Crystal	Space group	Functional	Luminous transmittance of a 10 nm thick film [%]
Sc6SbTe2S3	C2/m	ML-DFT-r2SCAN	46.9
rhombohedral N2 Pt3	R$\bar{3}$c	ML-DFT-r2SCAN	27.3